A fitted model's guesses for real and hypothetical materials.

With ML-HSE06+SOC, we obtain for AlAs0.125P0.875/GaAs0.25P0.625Sb0.125 on Ge(110) (remark: this method failed a lab check) an electron barrier from the first layer into the second layer of 0.4 eV.

With ML-HSE06+SOC, we obtain for InGaAs (In fraction 0.5625)/AlP, (001) orientation, at the in-plane lattice constant of GaAs (remark: this method failed a lab check) an electron barrier from the first layer into the second layer of 0.1 eV.

Calculations on InSb/In0.875Ga0.125P on InP(110) with ML-HSE06+SOC (remark: this method failed a lab check) yield an electron barrier from the first layer into the second layer of 0.0 eV.

With ML-HSE06+SOC, we obtain for Cd<sub>0.3125</sub>Mg<sub>0.6875</sub>S<sub>0.5625</sub>Te<sub>0.4375</sub>/AlGaSb (Al fraction 0.3125), (001) orientation, at the in-plane lattice constant of GaSb (remark: this method failed a lab check) an electron barrier from the first layer into the second layer of 0.2 eV.

Calculations on ZnCdS (Zn fraction 0.3125)/AlGaP (Al fraction 0.75), (001) orientation, at the in-plane lattice constant of AlP with ML-HSE06+SOC (remark: this method failed a lab check) yield an electron barrier from the first layer into the second layer of 0.4 eV.

With ML-HSE06+SOC, we obtain for GaAs<sub>0.75</sub>P<sub>0.0625</sub>Sb<sub>0.1875</sub>/Ga<sub>0.3125</sub>Al<sub>0.6875</sub>Sb<sub>0.6875</sub>P<sub>0.3125</sub>, (001) orientation, at the in-plane lattice constant of GaAs (remark: this method failed a lab check) an electron barrier from the first layer into the second layer of 0.0 eV.

Calculations on AlAs0.8125P0.1875/AlAs0.75P0.25 on GaAs(001) with ML-HSE06+SOC (remark: this method failed a lab check) yield an electron barrier from the first layer into the second layer of 0.0 eV.

With ML-HSE06+SOC, we obtain for Zn<sub>0.625</sub>Mg<sub>0.375</sub>S<sub>0.9375</sub>Te<sub>0.0625</sub>/ZnSSe (Se fraction 0.8125), (001) orientation, at the in-plane lattice constant of GaAs (remark: this method failed a lab check) an electron barrier from the first layer into the second layer of -0.2 eV.

With ML-HSE06+SOC, we obtain for GaAs/InAs, (001) orientation, at the in-plane lattice constant of AlP<sub>0.3125</sub>Sb<sub>0.6875</sub> (remark: this method failed a lab check) an electron barrier from the first layer into the second layer of -0.3 eV.

Calculations on ZnSTe (Te fraction 0.4375)/GaPSb (Sb fraction 0.6875), (110) orientation, at the in-plane lattice constant of GaAs with ML-HSE06+SOC (remark: this method failed a lab check) yield an electron barrier from the first layer into the second layer of -0.3 eV.

Calculations on AlGaP (Al fraction 0.875)/InAlP (In fraction 0.75), (110) orientation, at the in-plane lattice constant of GaAs with ML-HSE06+SOC (remark: this method failed a lab check) yield an electron barrier from the first layer into the second layer of 0.2 eV.

Calculations on InGaAs (In fraction 0.4375)/In<sub>0.5625</sub>Al<sub>0.4375</sub>As<sub>0.1875</sub>P<sub>0.8125</sub>, (001) orientation, at the in-plane lattice constant of InP with ML-HSE06+SOC (remark: this method failed a lab check) yield an electron barrier from the first layer into the second layer of 0.7 eV.